A fitted model's guesses for real and hypothetical materials (not first-principles results)

rhombohedral B6 O12 Te1(11-20) in #148, from the bulk band edges | ML-HSE06 | ionization potential 9.2 eV
monoclinic Bi3 La1 Te6(11-1) in #12, from the bulk band edges | ML-r2SCAN | ionization potential 5.3 eV
monoclinic As1 Be1 Mg1 N3(010) in #8, from the bulk band edges | ML-HSE06 | ionization potential 6.0 eV
hexagonal C3 O9 Pr2(0001) in #176, from the bulk band edges | ML-HSE06 (remark: 4f levels left out) | ionization potential 7.5 eV
rhombohedral Ag1 Ba3 Bi1 O6(11-20) in #167, from the bulk band edges | ML-HSE06 | ionization potential 4.3 eV
Cd5Te7As6Ir6Se in P-1, (101) surface, from the bulk band edges | ML-r2SCAN+rVV10 | ionization potential 4.9 eV
monoclinic I1 O12 Pb4 Ti2 V1(13-1) in #8, from the bulk band edges | ML-r2SCAN | ionization potential 5.8 eV
orthorhombic Cs3 Cu1 S5 W1(010) in #62, from the bulk band edges | ML-r2SCAN+rVV10 | ionization potential 3.6 eV
monoclinic Cl8 Mn1 Na6(30-1) in #5, from the bulk band edges | ML-r2SCAN+U+rVV10 | ionization potential 6.4 eV
MgBe4Se5 in I-4m2, (100) surface, from the bulk band edges | ML-HSE06 | ionization potential 6.3 eV
cubic La1 Li1 Te2(111) in #227, from the bulk band edges | ML-r2SCAN+rVV10 | ionization potential 4.7 eV
ThOS in P4/nmm, (104) surface, from the bulk band edges | ML-HSE06 | ionization potential 5.7 eV
triclinic C20H40Cl2CoN8O6(100) in #2, from the bulk band edges | ML-r2SCAN | ionization potential 5.0 eV
monoclinic S3 Si1 Sn1(11-1) in #14, from the bulk band edges | ML-HSE06 | ionization potential 6.0 eV
monoclinic Ga1 I1 O6 Pb1(11-1) in #6, from the bulk band edges | ML-r2SCAN | ionization potential 6.8 eV
SrMn2(AsO4)2 in R-3, (0001) surface, from the bulk band edges | ML-r2SCAN+U | ionization potential 4.7 eV
rhombohedral Bi1 Gd1 Te3(11-20) in #160, from the bulk band edges | ML-r2SCAN+rVV10 | ionization potential 5.1 eV
triclinic C9H7TlO7(101) in #2, from the bulk band edges | ML-r2SCAN+rVV10 | ionization potential 6.2 eV
orthorhombic As1 Hf1 Li1 S1(011) in #62, from the bulk band edges | ML-HSE06 | ionization potential 4.8 eV
orthorhombic Fr1 O6 Sb1 Te1(011) in #74, from the bulk band edges | ML-HSE06 | ionization potential 6.4 eV
LaGaO3 in P21/m, (001) surface, from the bulk band edges | ML-HSE06 | ionization potential 6.8 eV
GdMoO5 in P21/c, (100) surface, from the bulk band edges | ML-HSE06 | ionization potential 8.6 eV
InRhO3 in P21/c, (10-1) surface, from the bulk band edges | ML-HSE06 | ionization potential 6.0 eV
BaCa2Te3 in P-3m1, (10-10) surface, from the bulk band edges | ML-r2SCAN+rVV10 | ionization potential 3.8 eV
monoclinic As2 Cu1 O8 Ra2(001) in #12, from the bulk band edges | ML-HSE06 | ionization potential 7.0 eV
orthorhombic Ag1 Ba1 S3 Sc1(121) in #62, from the bulk band edges | ML-r2SCAN | ionization potential 4.8 eV
SmBiO4 in C2/c, (310) surface, from the bulk band edges | ML-HSE06 (remark: 4f levels left out) | ionization potential 7.7 eV
orthorhombic I1 O5 W1(100) in #33, from the bulk band edges | ML-r2SCAN+U | ionization potential 7.2 eV
triclinic Na2 Ni1 O26 Se8(001) in #2, from the bulk band edges | ML-r2SCAN | ionization potential 8.2 eV
orthorhombic LiAlPuO4·H2O(100) in #33, from the bulk band edges | ML-r2SCAN | ionization potential 5.6 eV
BaCdGa4O8 in Imm2, (001) surface, from the bulk band edges | ML-r2SCAN | ionization potential 6.7 eV
rhodium(III) oxide(II), (010) facet, from the bulk band edges | ML-r2SCAN | ionization potential 6.2 eV